Rough figures, taken from calculations and perturbed at random

Formula	System	Functional	Remark	Complex binding energy (positive if bound) for La_Hf′ + Mg_Hf^× -> (La_Hf-Mg_Hf)′ [eV]
m-hafnium oxide	magnesium-lanthanum pair (Mg_Hf–La_Hf)	approximate HSE06	the host may rearrange around La_Hf–Mg_Hf(-1)	0.85